Note: every value here is a machine-learned estimate of the named method's result; none was calculated or measured. Some random noise has been added.

Note on interstitial O in the first coordination shell of the Li_Ca substitutional defect in CaF2: pair binding strength (energy by which the neutral pair lies below its separate neutral constituents) with ML-estimated HSE06 is about 1.61 eV.
For one W atom in an interstitial position at the buried interface of Mo2B-covered Ge(111) (remark: an idealized interface), the bulk-to-interface transfer energy (dopant energy at the best interface site minus that in the semiconductor) at the ML-estimated r2SCAN level of theory is about -3.2 eV.
Going by ML-estimated HSE06, the interstitial trapping energy (energy before capture minus energy after, neutral charge states throughout) for the defect in silicon made by adding Cr at an interstitial site to the Sn2V cluster should be 1.99 eV.
Note on one Mn atom in an interstitial position as a nearest neighbour of O at an interstitial site in C: binding energy (cost of moving the two defects far apart, all species neutral) with ML-estimated HSE06 is 5.1 eV.
The entry for a film of Mo(110) on β-YF3-type YF3(010) with O at 6.0 atoms per nm² at the interface (remark: not checked against measurements) records the ML-estimated r2SCAN relaxed work of separation as 0.2 J/m².
The value we adopt for the ML-estimated r2SCAN interface segregation energy (referenced to the dopant inside the semiconductor, negative if the best interface site attracts it) of the PdCoO2/Si(111) heterointerface hosting an interstitial Fe atom (remark: an idealized interface) is -0.5 eV.
Note that the ML-estimated HSE06 association energy (energy released on pairing, with all species neutral) for Ga occupying one Si site directly beside substitutional Br on the Si site in silicon is about 2.3 eV.
Density functional theory with ML-estimated r2SCAN puts the interface segregation energy (referenced to the dopant inside the semiconductor, negative if the best interface site attracts it) for substitutional Te on the Si site at the interface of Si(001) with an overlayer of Pt (remark: an idealized interface) at -1.65 eV.
Within the ML-estimated r2SCAN approximation, the dopant segregation energy (best interface site relative to the semiconductor interior, negative if the interface is preferred) for the As-on-Si substitution sitting between the TiAl film and the SiGe(110) surface (remark: an idealized interface) takes the value -1.0 eV.
For SiGe (F-43m) containing the Pd_Ge substitutional defect and the Sr-on-Ge substitution as nearest neighbours, we find the ML-estimated HSE06 binding energy (neutral pair relative to its separate neutral parts, positive if bound) to be about 1.4 eV.
In the case of a vacancy decorated with two Al and one Be on adjacent substitutional sites in germanium, the full dissociation energy (cost of separating the cluster into a vacancy and individual dopants, all neutral) from ML-estimated HSE06 is 1.2 eV.
With the ML-estimated HSE06 functional, the neutral complex binding energy for a vacancy on the P sublattice and Sb on the In sublattice on neighbouring sites in InP (F-43m) works out to 1.61 eV.
Note on an overlayer of Pt(111) on β-YF3-type YF3(010) with H impurities at 2.7e14 cm⁻² at the buried interface (remark: not checked against measurements): relaxed work of adhesion with ML-estimated r2SCAN is 0.25 J/m2.
For an extra Mo atom between lattice sites at the Si(001) face beneath a layer of BaGe6 (relaxed from COD 4341768) (remark: an idealized interface), the interface segregation energy (referenced to the dopant inside the semiconductor, negative if the best interface site attracts it) at the ML-estimated r2SCAN level of theory is -1.50 eV.
The neutral binding energy (referenced to the two isolated neutral defects, positive if pairing is favoured) that ML-estimated HSE06 assigns to the Zn vacancy and one Mn atom in an interstitial position on neighbouring sites in ZnS is 5.51 eV.
Method: ML-estimated r2SCAN+rVV10; property: relaxed work of separation (cost per unit area of detaching the film, with the impurity on the more favourable face); structure: the interface between Li(110) and TaN-ended ε-Fe2N-type Ta2N(-12-11) containing C at a coverage of 1.17 ML (remark: this method has passed no lab check, and failed one on pairs that react); value: 2.57 J/m2.
Within the ML-estimated r2SCAN+rVV10 approximation, the work of separation (relaxed separated slabs minus the joined interface, per unit area, with the impurity on its preferred side) for delafossite-type PdCoO2(01-12) covered first with 1.00 ML of Si and then with Sn(100) (remark: this method has passed no lab check, and failed one on pairs that react) takes the value about 1.1 J/m².
